Surrogate-model predictions

ML-HSE06 gives As replacing a Ga atom paired with a Ga vacancy in zinc-blende GaAs (space group F-43m) a pair binding energy at total charge +1 of 0.99 eV.
estimated HSE06 gives the Mg_Ge-Sb_Si complex in SiGe, ordered as zinc blende (the real alloy is random) a binding energy (positive if they attract) (Mg_Ge(-2) + Sb_Si(+1) → Mg_Ge–Sb_Si(-1)) of 1.07 eV.
surrogate HSE06 gives In substituting for Al adjacent to Li at a site normally held by Al in wurtzite AlN (space group P63mc) a binding energy associated with In_Al(0) + Li_Al(+1) → In_Al–Li_Al(+1) of 0.05 eV.
surrogate HSE06 gives a nearest-neighbor pair of a lithium atom at an interstitial site and an aluminum atom occupying a molybdenum site in molybdenite (MoS2) (space group P63/mmc) a reaction energy gain for Al_Mo(-1) + Li_i(+1) → Al_Mo–Li_i(0) of 0.56 eV.
ML-HSE06 predicts that S replacing an O atom beside Mo at a Hf site in m-HfO2 has a binding energy of the pair in charge state -1 of 0.85 eV.
surrogate HSE06 gives a nearest-neighbor pair of Li substituting for Al and substitutional Li on the Al sublattice in alpha-Al2O3 (space group R-3c) a binding energy for E_F pinned at the valence band's top of 0.31 eV.
ML-estimated HSE06 predicts that the Cl_O substitutional defect and La at a site normally held by Sr on neighbouring sites in tetragonal SrTiO3 (space group I4/mcm) has a charge-conserving binding energy for Cl_O(+1) + La_Sr(+1) → Cl_O–La_Sr(+2) of -0.23 eV.
ML-estimated HSE06 gives the N_C-O_C complex in cubic diamond (C) a binding energy with pair and constituents neutral of 3.74 eV.
ML-predicted HSE06 predicts that Al on the Zn sublattice with La occupying one Zn site as its nearest neighbour in wurtzite ZnO has a charge-neutral pair binding energy of -0.38 eV.
ML-estimated HSE06 predicts that a single Ca atom replacing Zn in the first coordination shell of the Si-on-Ga substitution in crystalline InGaZnO4, with Ga and Zn ordered in rows has a Fermi-level-dependent binding energy at the valence band's top of 0.08 eV.
ML-estimated HSE06 predicts that a nearest-neighbor pair of a Be atom at an interstitial site and a K_Ga substitution in wurtzite GaN has a binding energy with pair and constituents neutral of 6.8 eV.
ML-estimated HSE06 gives the B_Ga-H_i complex in β-Ga2O3 a binding energy at E_F = the host's own trapped hole's level of 0.23 eV.